{"formula": "orthorhombic BaTm2Se4", "sg": "Pnma", "case": "neutral missing selenium atom, in the selenium-rich limit", "xc": "ML-r2SCAN+rVV10", "ΔEf [eV]": 4.7}
{"formula": "orthorhombic Sc5MgCu6", "sg": "Immm", "case": "neutral missing copper atom, in the copper-rich limit", "xc": "ML-r2SCAN meta-GGA", "ΔEf [eV]": 1.0}